# Output of a DFT surrogate for possibly hypothetical materials

ML-r2SCAN run on rhombohedral TlRa2SbO6 (R-3m, No. 166), (01-12) face finished: ionization potential = 4.50 eV
ML-r2SCAN run on tetragonal ScAl3P4 (I-42m, No. 121), (102) face finished: ionization potential = 5.77 eV
ML-r2SCAN run on rhombohedral Sr6ScGa(AlO3)6 (R-3, No. 148), (11-20) face finished: ionization potential = 3.96 eV
ML-r2SCAN run on monoclinic Ca3La2GeS4 (C2/m, No. 12), (30-1) face finished: ionization potential = 3.34 eV